These calculated values have been blurred a little, so none is exact

approximate HSE06 run on monoclinic HfO2 (P21/c), C occupying one O site and the F_O substitutional defect side by side (remark: C_O–F_O(+5) may not be converged) finished: fixed-charge binding energy (q = +5) = -0.77 eV